{"compound": "PbSi2I6", "space_group": "#166", "method": "ML-r2SCAN+rVV10", "hole mass (in the ab plane) [m_e]": 1.1}
{"compound": "BaHgS2", "space_group": "R-3m", "method": "ML-r²SCAN", "hole mass (in the ab plane) [m_e]": 2.1}
{"compound": "Ti3Y4GeO14", "space_group": "#166", "method": "ML-r²SCAN", "hole mass (in the ab plane) [m_e]": 1.8}
{"compound": "SnTl3Na3S8", "space_group": "#166", "method": "ML-r²SCAN", "hole mass (in the ab plane) [m_e]": 0.9}
{"compound": "Mn3V2Co2S3O19", "space_group": "R-3", "method": "ML-r²SCAN", "hole mass (in the ab plane) [m_e]": 12}
{"compound": "Be2AsBr", "space_group": "#122", "method": "ML-r2SCAN+rVV10", "hole mass (in the ab plane) [m_e]": 0.7}
{"compound": "Cd2ZrKF9", "space_group": "#166", "method": "ML-r²SCAN", "hole mass (in the ab plane) [m_e]": 6}
{"compound": "Ag3Ca6N5", "space_group": "#105", "method": "ML-r²SCAN", "hole mass (in the ab plane) [m_e]": 5}
{"compound": "Mn2CaSrO5", "space_group": "#123", "method": "ML-r2SCAN+U", "hole mass (in the ab plane) [m_e]": 2.9}
{"compound": "K9Rb6ScCd3Sb8", "space_group": "R-3m", "method": "ML-r2SCAN+rVV10", "hole mass (in the ab plane) [m_e]": 3.1}
{"compound": "LaPbRbBr6", "space_group": "#163", "method": "ML-r2SCAN+rVV10", "hole mass (in the ab plane) [m_e]": 11}
{"compound": "BaCsSb", "space_group": "#129", "method": "ML-r2SCAN+rVV10", "hole mass (in the ab plane) [m_e]": 1.6}
{"compound": "TaAlSr2S6", "space_group": "#166", "method": "ML-r²SCAN", "hole mass (in the ab plane) [m_e]": 0.6}
{"compound": "BeSrPF", "space_group": "#129", "method": "ML-r²SCAN", "hole mass (in the ab plane) [m_e]": 0.3}
{"compound": "Fr3DyBi2O6", "space_group": "P-3m1", "method": "ML-r2SCAN+rVV10", "hole mass (in the ab plane) [m_e]": 2.0}
{"compound": "Ca3Sb2", "space_group": "#167", "method": "ML-r2SCAN+rVV10", "hole mass (in the ab plane) [m_e]": 2.2}
{"compound": "GaCu3O6H6Cl3", "space_group": "#164", "method": "ML-r²SCAN", "hole mass (in the ab plane) [m_e]": 7}
{"compound": "CaAgSCl", "space_group": "R-3m", "method": "ML-r2SCAN+rVV10", "hole mass (in the ab plane) [m_e]": 1.7}
{"compound": "BiCaRbBr6", "space_group": "#163", "method": "ML-r2SCAN+rVV10", "hole mass (in the ab plane) [m_e]": 14}
{"compound": "BeZrPN", "space_group": "#166", "method": "ML-r²SCAN", "hole mass (in the ab plane) [m_e]": 0.3}
{"compound": "Cs3K2AgSb2", "space_group": "R-3m", "method": "ML-r2SCAN+rVV10", "hole mass (in the ab plane) [m_e]": 2.1}
{"compound": "SnInAgSe4", "space_group": "#82", "method": "ML-r2SCAN+rVV10", "hole mass (in the ab plane) [m_e]": 0.8}
{"compound": "Nd3CuZrSe7", "space_group": "P63", "method": "ML-r²SCAN", "hole mass (in the ab plane) [m_e]": 0.8}
{"compound": "Ti3Ag8GePt4O20", "space_group": "#129", "method": "ML-r²SCAN", "hole mass (in the ab plane) [m_e]": 1.8}
{"compound": "IrCa3KO6", "space_group": "#167", "method": "ML-r²SCAN", "hole mass (in the ab plane) [m_e]": 7}
{"compound": "ScZnAsO6", "space_group": "#102", "method": "ML-r2SCAN+U", "hole mass (in the ab plane) [m_e]": 2.0}
{"compound": "PtAgCsF6", "space_group": "#149", "method": "ML-r²SCAN", "hole mass (in the ab plane) [m_e]": 31}
{"compound": "AgTlSrF6", "space_group": "#163", "method": "ML-r²SCAN", "hole mass (in the ab plane) [m_e]": 17}
{"compound": "Rb2NbSBr5", "space_group": "I4mm", "method": "ML-r2SCAN+rVV10", "hole mass (in the ab plane) [m_e]": 1.8}
{"compound": "KAcFeC6N6", "space_group": "#163", "method": "ML-r²SCAN", "hole mass (in the ab plane) [m_e]": 11}
{"compound": "RbTl2BiCl6", "space_group": "R3", "method": "ML-r2SCAN+rVV10", "hole mass (in the ab plane) [m_e]": 4}
{"compound": "O", "space_group": "R-3m", "method": "ML-r2SCAN+rVV10", "hole mass (in the ab plane) [m_e]": 4}